Estimates, from a fitted model

For each compound: ML-estimated lattice constant c [angstroms]; ML-estimated Debye temperature θ_D [K]; ML-estimated indentation hardness [gigapascals]
Sr2Au4.41Al4.59 (R-3c) is 11.53, 220, 4.41
Cu7 N6 (R-3m) is 13.06, 320, 3.33
Co1 Ge2 Ni2 (I4/mmm) is 7.42, 360, 5.5
Fe1 Mn1 O1 Sb1 (P4/nmm) is 9.30, 270, 3.70
Cl6 Cs3 Zr1 (P-31c) is 11.72, 140, 1.00
PrFeGeH (P4/nmm) is 7.43, 330, 5.6
Ni1 O6 Pb1 Te1 (P312) is 6.75, 370, 6.2
Nb(AuGe)6 (P6/mmm) is 7.67, 200, 3.40